Read every value below as a machine-learned estimate of what the stated method would give, not as a calculation or measurement. Some random noise has been added.

Question: For the Mo interstitial where Fe meets Ge(110) (remark: an idealized interface), what is the interfacial segregation energy in estimated r2SCAN? Answer: about -2.84 eV.
At the estimated r2SCAN level, the relaxed separation work (lower of the values for leaving the impurity on the film or on the substrate) for the interface between Ag(001) and RuB2(110) (ruthenium diboride structure) containing 6.1 atoms of Cl per square nanometre (remark: not checked against measurements) is 0.19 J/m2.
Q: What is the estimated r2SCAN+rVV10 interfacial work of separation for a film of Ta(110) on scheelite-type LiYF4(101) with 1.00 ML of B at the interface (remark: this method failed a lab check: a work of adhesion's change between two substrates)? A: about 0.6 J/m².
In this work, the segregation energy (final minus initial energy as the dopant leaves the semiconductor interior for the best interface site) for an interface between CoSi and Si(110) containing the Na interstitial (remark: an idealized interface) at the estimated r2SCAN level is about -2.34 eV.
In the estimated HSE06 description of Re on the Hf sublattice with As at a site normally held by Hf as its nearest neighbour in monoclinic HfO2, the pair binding energy (neutral charge states, negative if unbound) is 5.3 eV.
At the estimated HSE06 level, the neutral-pair binding energy for the Cu interstitial next to Pd occupying one Ga site in GaN is 2.31 eV.
Entry for the Mo_i defect and a single C atom replacing Y in adjacent positions in the Y2O3 lattice: estimated HSE06 pair binding strength (energy by which the neutral pair lies below its separate neutral constituents) = 4.9 eV.
The estimated HSE06 result for the association energy (energy released on pairing, with all species neutral) of one Y atom in place of a host Ge atom and a single Cl interstitial on neighbouring sites in germanium is about 2.32 eV.
If estimated HSE06 is used for GaAs (F-43m) with the Cl-on-As substitution sitting right next to B at an interstitial site, the resulting pair binding energy (energy of the isolated neutral defects minus that of the neutral pair) is 1.8 eV.
Evaluating the defect-pair binding energy for the 1NN complex of the Be_Al substitutional defect with substitutional Bi on the O site in LaAlO3 (R-3c) (remark: all defects neutral) with estimated HSE06 gives 3.0 eV.
Note that the estimated r2SCAN segregation energy (minimum dopant energy over interface sites minus its energy within the semiconductor) for interstitial W at the buried interface of Sc3CoC4-covered SiGe(001) (remark: an idealized interface) is -2.0 eV.
The estimated r2SCAN segregation energy (dopant energy at the best interface site minus that inside the semiconductor) for the S interstitial at the interface of TiCu2Al on Si(111) (remark: an idealized interface) is -2.15 eV.
Evaluating the total complex binding energy (summed formation energies of the neutral constituents minus that of the neutral cluster) for the BiC2V cluster in Si (Fd-3m) with estimated HSE06 gives 3.3 eV.
This section concerns an overlayer of Pb(111) on MoSi2(001) (molybdenum disilicide structure) with a sheet density of 4.9e14 N atoms per cm² at the buried interface (remark: not checked against measurements), whose relaxed work of adhesion in estimated r2SCAN is 0.6 J/m².
Estimated HSE06 predicts the neutral-pair binding energy (positive when the pair is more stable than its separate neutral parts) for a pair of adjacent defects in litharge-type SnO comprising Ag occupying one Sn site and the Bi_O substitutional defect to be 1.3 eV.
